Q: What does ML-DFT (r2SCAN) give for a neutral Hg vacancy in HgW (Fd-3m) (Hg-rich)?
A: The unrelaxed formation energy is 0.8 eV.

Task: estimate the ML-DFT (r2SCAN) result for a neutral Ge-site vacancy (V$_\text{Ge}$) in strontium palladium germanide SrPdGe$_3$ (I4mm) (Ge-rich growth conditions).
Answer: unrelaxed formation energy 1.0 eV

Task: estimate the ML-DFT (r2SCAN) result for a neutral S-site vacancy (V$_\text{S}$) in yttrium indium sulfide Y$_4$InS$_2$ (Cmcm) (S-rich growth conditions).
Answer: unrelaxed formation energy 5.1 eV

Task: estimate the ML-DFT (r2SCAN) result for a neutral Y-site vacancy (V$_\text{Y}$) in yttrium zirconium nickel boride Y$_3$Zr$_3$Ni$_{40}$B$_{12}$ (P3m1) (Y-rich growth conditions).
Answer: unrelaxed formation energy 4.1 eV

Task: estimate the ML-DFT (r2SCAN) result for a neutral Ga vacancy in Y7Ga2Te2 (Imm2) (Ga-rich).
Answer: unrelaxed formation energy 2.9 eV

Task: estimate the ML-r²SCAN+rVV10 result for a neutral Te-site vacancy (V$_\text{Te}$) in GeTe$_2$W$_4$S$_2$ (Imm2) (Te-rich growth conditions).
Answer: unrelaxed formation energy 2.9 eV

Task: estimate the ML-DFT (r2SCAN) result for a neutral Ga-site vacancy (V$_\text{Ga}$) in zirconium gallium antimonide Zr$_5$GaSb$_3$ (P6$_3$/mcm) (Ga-rich growth conditions).
Answer: unrelaxed formation energy 1.6 eV

Task: estimate the ML-DFT (r2SCAN) result for a neutral Sr-site vacancy (V$_\text{Sr}$) in strontium zinc oxide Sr$_2$Zn$_3$O$_5$ (Amm2) (Sr-rich growth conditions).
Answer: unrelaxed formation energy 9 eV

Q: What does ML-DFT (r2SCAN) give for a neutral oxygen vacancy in BaPtO₃ (P2₁2₁2₁) (O-rich)?
A: The unrelaxed formation energy is 3.0 eV.

Q: What does ML-DFT (r2SCAN) give for a neutral Ba vacancy in BaSi2As2 (P42mc) (Ba-rich)?
A: The unrelaxed formation energy is 4.2 eV.

Q: What does ML-DFT (r2SCAN) give for a neutral Mo-site vacancy (V$_\text{Mo}$) in molybdenum zinc nitride Mo$_3$Zn$_2$N (P4$_1$32) (Mo-rich growth conditions)?
A: The unrelaxed formation energy is 1.8 eV.

Q: What does ML-DFT (r2SCAN) give for a neutral C vacancy in Ho3SnC2 (P63/mmc) (C-rich)?
A: The unrelaxed formation energy is 1.5 eV.

Task: estimate the ML-DFT (r2SCAN) result for a neutral Ba-site vacancy (V$_\text{Ba}$) in Ba-Y-Zn-Au compound Ba$_6$Y$_6$Zn$_{23}$Au$_{23}$ (I4) (Ba-rich growth conditions).
Answer: unrelaxed formation energy 2.9 eV

Task: estimate the ML-DFT (r2SCAN) result for a neutral Cu-site vacancy (v$_\text{Cu}$) in copper vanadium sulfide Cu$_3$V$_4$S$_8$ (Cm) (Cu-rich growth conditions).
Answer: unrelaxed formation energy 0.7 eV

Task: estimate the ML-DFT (r2SCAN) result for a neutral C-site vacancy (V$_\text{C}$) in Nb$_2$SbC (P6$_3$/mmc) (C-rich growth conditions).
Answer: unrelaxed formation energy 1.9 eV

Q: What does ML-DFT (r2SCAN) give for a neutral Ba vacancy in BaTa2O6 (P-31m) (Ba-rich)?
A: The unrelaxed formation energy is 13 eV.

Q: What does ML-DFT (r2SCAN) give for a neutral Sn-site vacancy (V$_\text{Sn}$) in La-Y-Sn-Rh compound LaYSn$_9$Rh$_{15}$ (P2/m) (Sn-rich growth conditions)?
A: The unrelaxed formation energy is 3.8 eV.

Task: estimate the ML-r²SCAN+rVV10 result for a neutral Nb-site vacancy (V$_\text{Nb}$) in Ag$_{24}$NbP$_7$Se$_{32}$ (Cm) (Nb-rich growth conditions).
Answer: unrelaxed formation energy 6 eV

Q: What does ML-DFT (r2SCAN) give for a neutral Ag-site vacancy (V$_\text{Ag}$) in lithium yttrium silver selenide LiY$_2$AgSe$_4$ (P2/m) (Ag-rich growth conditions)?
A: The unrelaxed formation energy is 0.8 eV.

Q: What does ML-DFT (r2SCAN) give for a neutral U-site vacancy (V$_\text{U}$) in uranium nickel oxide U$_3$Ni$_3$O$_4$ (I-43d) (U-rich growth conditions)?
A: The unrelaxed formation energy is 5 eV.

Task: estimate the ML-DFT (r2SCAN) result for a neutral P vacancy in Fe4Ti3P2 (P4/mmm) (P-rich).
Answer: unrelaxed formation energy 3.9 eV

Q: What does ML-DFT (r2SCAN) give for a neutral Hf-site vacancy (V$_\text{Hf}$) in Ag$_2$Sb$_3$HfS$_8$ (P-6m2) (Hf-rich growth conditions)?
A: The unrelaxed formation energy is 7 eV.

Task: estimate the ML-DFT (r2SCAN) result for a neutral Ca-site vacancy (V$_\text{Ca}$) in Ca-Cu-In compound CaCuIn$_2$ (Cmcm) (Ca-rich growth conditions).
Answer: unrelaxed formation energy 2.3 eV

Q: What does ML-DFT (r2SCAN) give for a neutral Ni-site vacancy (V$_\text{Ni}$) in Ni-Mg-Pd compound Ni$_2$MgPd$_2$ (Immm) (Ni-rich growth conditions)?
A: The unrelaxed formation energy is 1.1 eV.

Task: estimate the ML-DFT (r2SCAN) result for the neutral F vacancy in CdAgF₃ (R3̄, No. 148) (F-rich).
Answer: unrelaxed formation energy 4.4 eV

Task: estimate the ML-DFT (r2SCAN) result for a neutral Al-site vacancy (V$_\text{Al}$) in Ba$_2$ScAlB$_2$O$_8$ (Cm) (Al-rich growth conditions).
Answer: unrelaxed formation energy 13 eV

Task: estimate the ML-DFT (r2SCAN) result for a neutral H-site vacancy (V$_\text{H}$) in C$_2$H$_5$O$_2$N (P2$_1$) (H-rich growth conditions).
Answer: unrelaxed formation energy 2.4 eV

Task: estimate the ML-r²SCAN+U result for a neutral Cr-site vacancy (v$_\text{Cr}$) in MnVCr$_3$PdO$_{10}$ (Cmmm) (Cr-rich growth conditions).
Answer: unrelaxed formation energy 9 eV

Task: estimate the ML-DFT (r2SCAN) result for the neutral Te vacancy in CuB₂Te₄O₁₆ (P1̄, No. 2) (Te-rich).
Answer: unrelaxed formation energy 13 eV

Q: What does ML-DFT (r2SCAN) give for a neutral Zn vacancy in Ce2ZnRhO6 (P21/c) (Zn-rich)?
A: The unrelaxed formation energy is 3.4 eV.

Q: What does ML-DFT (r2SCAN) give for a neutral O-site vacancy (V$_\text{O}$) in indium iron oxide InFeO$_3$ (P1) (O-rich growth conditions)?
A: The unrelaxed formation energy is 4.3 eV.

Q: What does ML-DFT (r2SCAN) give for a neutral P vacancy in Ti3V2P (P4132) (P-rich)?
A: The unrelaxed formation energy is 4.9 eV.